Learned estimates of DFT results for possibly hypothetical materials (not simulated directly)

1. Sr2MgIn8 (P4/mmm): ML-r²SCAN absorption cross section per unit volume of a small sphere in water from 400 to 700 nm 13.4 μm²/μm³
2. ScPdIrIn (R-3): ML-r²SCAN absorption cross section per unit volume of a small sphere in water from 400 to 700 nm 18.9 μm²/μm³
3. orthorhombic Au5Y6Zn (Cmmm): ML-r²SCAN absorption cross section per unit volume of a small sphere in water from 400 to 700 nm 27.7 μm²/μm³
4. hexagonal RhSi8Zn3 (P6_3mc): ML-r²SCAN absorption cross section per unit volume of a small sphere in water from 400 to 700 nm 8.33 μm²/μm³
5. monoclinic BaCaIn2Pd5 (Cm): ML-r²SCAN absorption cross section per unit volume of a small sphere in water from 400 to 700 nm 23.8 μm²/μm³
6. hexagonal GaPtSb (P6_3/mmc): ML-r²SCAN absorption cross section per unit volume of a small sphere in water from 400 to 700 nm 16.0 μm²/μm³
7. orthorhombic Al10Ir3La6 (Pmm2): ML-r²SCAN absorption cross section per unit volume of a small sphere in water from 400 to 700 nm 15.7 μm²/μm³
8. monoclinic CoGe9Hf7Sc2 (Cm): ML-r²SCAN absorption cross section per unit volume of a small sphere in water from 400 to 700 nm 12.8 μm²/μm³
9. cubic Ag3In4Zr (I-43m): ML-r²SCAN absorption cross section per unit volume of a small sphere in water from 400 to 700 nm 11.8 μm²/μm³
10. Pd8FeTc2 (C2/m): ML-r²SCAN absorption cross section per unit volume of a small sphere in water from 400 to 700 nm 10.4 μm²/μm³
11. Fe6Si2N (I4/mmm): ML-r²SCAN absorption cross section per unit volume of a small sphere in water from 400 to 700 nm 14.5 μm²/μm³
12. orthorhombic PdPt4 (Immm): ML-r²SCAN absorption cross section per unit volume of a small sphere in water from 400 to 700 nm 11.1 μm²/μm³